- fluorine in titanium at 550 K: ML-r2SCAN GB segregation free energy -0.18 eV
- iodine in aluminum at 550 K: ML-r2SCAN GB segregation free energy -1.79 eV
- scandium in iridium at 550 K: ML-r2SCAN GB segregation free energy -0.62 eV
- arsenic in nickel at 600 K: ML-r2SCAN GB segregation free energy -0.63 eV
- tin in ruthenium at 550 K: ML-r2SCAN GB segregation free energy -0.70 eV
- potassium in molybdenum at 550 K: ML-r2SCAN GB segregation free energy -2.29 eV
- mercury in hexagonal close-packed cobalt at 700 K: ML-r2SCAN GB segregation free energy -0.63 eV
- As in Ni at 500 K: ML-r2SCAN GB segregation free energy -0.65 eV
- oxygen in palladium at 700 K: ML-r2SCAN GB segregation free energy -0.53 eV
- Te in Al at 750 K: ML-r2SCAN GB segregation free energy -1.07 eV
- Tl in Ag at 700 K: ML-r2SCAN GB segregation free energy -0.24 eV
- Ru in Al at 500 K: ML-r2SCAN GB segregation free energy -0.48 eV
- tantalum in nickel at 400 K: ML-r2SCAN GB segregation free energy -0.52 eV
- technetium in copper at 850 K: ML-r2SCAN GB segregation free energy -0.29 eV
- Pd in Ru at 700 K: ML-r2SCAN GB segregation free energy -0.38 eV
- Bi in Cu at 500 K: ML-r2SCAN GB segregation free energy -1.04 eV